Machine-learning estimates, not calculations

Formula & Method & Remark & Work of separation [J/m²] \\
\hline
film of Pd(111) on C-ended Ti3AlC(001) & ML-predicted r2SCAN+rVV10 & this method has passed no lab check, and failed one on pairs that react & 4.03 \\